ML-r²SCAN predicts that MgSc8Zn3Rh2 [P42mc] has a modulus of elasticity in shear of 42 GPa.
ML-r²SCAN predicts that Ti4FeNi4Bi4As2 [P4/mmm] has a modulus of elasticity in shear of 40 GPa.
ML-r²SCAN+rVV10 gives monoclinic Na7PaTi3Tl2Te4S9 [P2/c, No. 13] a modulus of elasticity in shear of 13 GPa.
ML-r²SCAN+U predicts that tetragonal magnesium nickel palladium fluoride (MgNiPdF6) [P42nm, No. 102] has a modulus of elasticity in shear of 35 GPa.
ML-r²SCAN gives tetragonal Sc4RuZn intermetallic [I-42m, No. 121] a modulus of elasticity in shear of 28 GPa.
ML-r²SCAN+rVV10 predicts that monoclinic Na5In2SbTe2Se2S4 [P2, No. 3] has a modulus of elasticity in shear of 10 GPa.
ML-r²SCAN+U+rVV10 predicts that trigonal Te2MoF8 [P3m1, No. 156] has a modulus of elasticity in shear of 10 GPa.
ML-r²SCAN predicts that hexagonal Sc4CuC2S [P-6m2, No. 187] has a modulus of elasticity in shear of 57 GPa.